Predictions of a model fitted to DFT for possibly hypothetical materials (not simulated directly)

β-(Al0.75In0.25)2O3/β-AlIn0.25Ga0.75O3 heterostructure on a (010) β-Ga2O3 substrate by an ML model of a dielectric-dependent hybrid + spin-orbit coupling (remark: this method failed a lab check) -> conduction band step from β-Al1.5In0.5O3 to β-AlIn0.25Ga0.75O3 -0.2 eV
SrYMn3Si2Pd10 in Cmcm, no. 63 by ML-DFT-r2SCAN -> compression modulus 125 GPa
Lu6WO12 in R-3, no. 148, Zr substituting for Lu by ML-r2SCAN with HSE06 band edges (remark: further charges may be stable) -> (0/+1) level relative to the valence band maximum 3.3 eV
YScSi2O6 in P2_1/m, no. 11 by ML-DFT-r2SCAN -> electron effective mass 3 mₑ
Zr3PtC in Cmcm by ML-DFT-r2SCAN -> rigidity modulus 77 GPa
monolayer antimonene on TiSe2 by ML-r2SCAN+rVV10 -> unrelaxed W_sep 0.3 J/m^2
ordered RhIn0.8Al0.2 in P-62m, no. 189 by ML-r2SCAN+rVV10 -> compression modulus 167 GPa
Cs2VGa3Cu16Au6 in P4/mmm by ML-DFT-r2SCAN -> E_f -0.1 eV/atom
Ga12Si2GeSb6Se3 in P-1, no. 2 by ML-DFT-r2SCAN -> average lattice thermal conductivity κL at room temperature without isotope scattering (Boltzmann transport equation, r2SCAN) 8 W/(m K)
amorphous S51Zr46Al3 oxide by ML-r2SCAN+rVV10 (remark: a learned potential made the glass) -> density ρ 3.8 g/cm³
Ba16InAg2P11 in I-4 by ML-r2SCAN+rVV10 -> compression modulus 36 GPa
(100) Ta4Cr8Ga12Pt15 surface in P-43m, no. 215 by ML-RPBE -> adsorption energy of CH3 calculated with the RPBE functional 0.4 eV
BAs(110) [F-43m] on MgTe(10-10) [P6_3mc] by ML-r2SCAN+rVV10 with HSE06 band edges -> valence band step from MgTe to BAs 1.0 eV
crystalline Ru3Ni on amorphous SiO2 by ML-DFT-r2SCAN (remark: a learned potential made the glass; this method failed a lab check) -> EWF 4.7 eV
aluminium (Al) in P6_3/mmc, no. 194, dilute limit of Si doping by ML-DFT-r2SCAN -> heat of solution ΔH_sol from the pure element 0.7 eV
BAs(110) with a Sn(100) overlayer by ML-r2SCAN+rVV10 with HSE06 band edges -> φBn 1.5 eV
IrSbTe in P2_13, no. 198, Ir-site vacancy by ML-r2SCAN with HSE06 band edges (remark: further charges may be stable) -> acceptor ionization energy (-1/0) 0.7 eV
AgTa0.75Nb0.25O3/BaSnO3 heterostructure on a (001) BaHf0.25Sn0.75O3 substrate by an ML model of a dielectric-dependent hybrid + spin-orbit coupling (remark: this method failed a lab check) -> valence band step from BaSnO3 to AgTa0.75Nb0.25O3 0.9 eV
ML PtTe2/As(0001) interface by ML-r2SCAN+rVV10 -> unrelaxed W_sep 0.3 J/m^2
amorphous Si45S55 by ML-r2SCAN+rVV10 (remark: a learned potential made the glass) -> E-modulus 23 GPa
La4Bi2O9 in P2_1/c, no. 14, neutral Bi-site vacancy, bismuth-rich environment by ML-DFT-r2SCAN -> E_f 4.5 eV
Cd2TeSe in P-4m2 by ML-r2SCAN+rVV10, averaged at 300 K -> ⟨mh*⟩ 0.6 mₑ
ML PbI2/Ag(100) interface by ML-r2SCAN+rVV10 -> unrelaxed W_sep 0.4 J/m^2
Ba2P2TeO9 in P-1, no. 2, C substituting for O by ML-DFT-HSE06 (remark: further charges may be stable) -> (0/+1) level relative to the valence band maximum 2.7 eV
TaP2NCl12 in C2/c, no. 15, neutral N-site vacancy, nitrogen-rich environment by ML-r2SCAN+rVV10 -> E_f 2.0 eV
Mo2N(101) with a Ni(111) overlayer by ML-r2SCAN+rVV10 (remark: this method failed a lab check) -> ideal work of separation (W_sep) 3.7 J/m^2
C26H32N2O8 in Cmcm, no. 63 by ML-r2SCAN and r2SCAN+rVV10 -> high-frequency relative permittivity 2.8
O6Cl10N2S2 in C2/c, no. 15 by ML-r2SCAN+rVV10 -> hole eff. mass 8 mₑ
(111) La2Ti3O9 surface in Cm, no. 8 by ML-DFT-r2SCAN -> surface energy 1.1 J/m^2
In0.0625Al0.3125Ga0.625Sb/In0.1875Al0.5625Ga0.25As0.5625Sb0.4375 heterostructure on a (110) InAs substrate by ML-HSE06 + spin-orbit coupling (remark: this method failed a lab check) -> valence band step from In0.1875Al0.5625Ga0.25As0.5625Sb0.4375 to In0.0625Al0.3125Ga0.625Sb 0.4 eV
ScCu2 in Imm2 by ML-DFT-r2SCAN -> compression modulus 109 GPa
amorphous Ho2O3 on GaAs by ML-r2SCAN with hybrid band edges (remark: a learned potential made the glass; this method failed a lab check; 4f levels left out) -> conduction band step from GaAs to Ho2O3 1.7 eV